This document contains no calculations or measurements, only machine-learned estimates of what each named method would give. Some random noise has been added.

Applied to TiN(001)/ThO₂(110) with 8.3 atoms/nm² of S between film and substrate (remark: this method failed a lab check: a work of adhesion's change between two substrates), ML-predicted r2SCAN+rVV10 gives the interfacial work of separation (both surfaces relaxed, impurity retained by the one that binds it more strongly) as about 0.7 J/m².
The ML-predicted r2SCAN meta-GGA functional places the film-substrate work of separation (including relaxation, with the impurity remaining on the surface where it is more stable) for a film of Ni(111) on WO₃(010) with Mg at an areal density of 5.4 nm^-2 at the interface (remark: not checked against measurements) at about 1.4 J/m².
Applied to Bi(0001) on MoSi₂(101) with S at a dose of 1.1e15 cm^-2 between them (remark: not checked against measurements), ML-predicted r2SCAN meta-GGA gives the film-substrate work of separation (including relaxation, with the impurity remaining on the surface where it is more stable) as about 0.2 J/m².
Property: work of adhesion (energy per area to part the interface into relaxed surfaces, leaving the impurity where the energy is lower); system: the Mo(110)/Sc₂O₃(110) stack with 7.3e14 atoms/cm² of O between the layers (remark: not checked against measurements); ML-predicted r2SCAN meta-GGA value: 0.9 J/m².
Result for CuAu(101) bonded to tetragonal zirconia-structured ZrO₂(001) with Si at a dose of 1.0e15 cm^-2 in between (remark: this method failed a lab check: a work of adhesion's change between two substrates), ML-predicted r2SCAN+rVV10 level, impurity-modified work of separation: 1.2 J/m².
For the interface between CuZn(110) and Mo₂C(111) containing N at 8.2 atoms per nm² (remark: not checked against measurements), the separation energy per unit area (after relaxation, impurity kept on the side that minimizes the energy) at the ML-predicted r2SCAN meta-GGA level of theory is 1.5 J/m².
ML-predicted r2SCAN meta-GGA puts the relaxed work of adhesion for NiAl(110) in contact with ZrC(001) across an interface containing 7.5 atoms/nm² of O (remark: not checked against measurements) at 0.31 J/m².
Modelling Pb(111) on Hf-terminated HfB₂(0001) with 1 ML of B between them (remark: not checked against measurements) with ML-predicted r2SCAN meta-GGA, one finds that the film-substrate work of separation (including relaxation, with the impurity remaining on the surface where it is more stable) is 2.18 J/m².
Applied to Nb(110) in contact with LiYF₄(101) across an interface containing 13.1 atoms/nm² of Zr (remark: this method failed a lab check: a work of adhesion's change between two substrates), ML-predicted r2SCAN+rVV10 gives the relaxed interfacial work of separation as 1.0 J/m².
Modelling the Cu(001)/Al-terminated V₂AlC(0001) boundary decorated with C impurities at 9.9e14 cm⁻² (remark: this method has passed no lab check, and failed one on pairs that react) with ML-predicted r2SCAN+rVV10, one finds that the film-substrate work of separation (including relaxation, with the impurity remaining on the surface where it is more stable) is 2.2 J/m².
For Ir(111) deposited over 2.3 N atoms per square nanometre on baddeleyite-structured ZrO₂(1̄11) (remark: not checked against measurements), ML-predicted r2SCAN meta-GGA gives the relaxed separation energy per unit area as 0.7 J/m².
With ML-predicted r2SCAN+rVV10, the interfacial work of separation (both surfaces relaxed, impurity retained by the one that binds it more strongly) for NaF(001) coated with Ir(001), with Zr at a coverage of 1/2 ML at the boundary (remark: this method failed a lab check: a work of adhesion's change between two substrates) is about 1.3 J/m².
With exchange and correlation described by ML-predicted r2SCAN+rVV10, the work of separation for Ir(111) on Ti-terminated Ti₂AlN(0001) with P impurities at 9.3e14 cm⁻² trapped beneath the film (remark: this method has passed no lab check, and failed one on pairs that react) is about 3.0 J/m².
In this work, the work of separation (relaxed separated slabs minus the joined interface, per unit area, with the impurity on its preferred side) for Pb(001) on RhSi(110) with Mg at a dose of 1.0e15 cm^-2 trapped beneath the film (remark: this method has passed no lab check, and failed one on pairs that react) at the ML-predicted r2SCAN+rVV10 level is about 1.3 J/m².
In ML-predicted r2SCAN meta-GGA, the work of separation (relaxed separated slabs minus the joined interface, per unit area, with the impurity on its preferred side) associated with the Al(111)/B-terminated ZrB₂(0001) boundary decorated with 1.2e15 atoms/cm² of C (remark: not checked against measurements) is 1.9 J/m².
